Surrogate-model predictions

Calculations on the Mo_Al substitutional defect and the La_Al substitutional defect side by side in alpha-Al2O3 with ML-estimated HSE06 (remark: shallow levels aren't counted) yield a location of ε(+2/+1) above the valence band edge of 2.72 eV.

Calculations on a complex of chlorine substituting for nitrogen and substitutional niobium on the gallium sublattice in wurtzite GaN with surrogate HSE06 (remark: shallow levels aren't counted) yield a +3/+2 thermodynamic level (from VBM) of 1.36 eV.

Calculations on Zr on Hf's site next to interstitial vanadium (V, which isn't a vacancy) in monoclinic HfO2 in P21/c with estimated HSE06 (remark: shallow levels aren't counted) yield a (0/-) level relative to the valence band maximum of 4.85 eV.

With surrogate HSE06, we obtain for the 1NN complex of one Cu atom in an interstitial position with Ba substituting for Si in 4H-SiC (remark: shallow levels aren't counted) a +2/+1 ionization level above the VBM of 0.15 eV.